crystal  symmetry  case  functional  IP [eV]
V2(SO4)3  P21/c  (100) surface, from the bulk band edges  ML-DFT-HSE06  8.75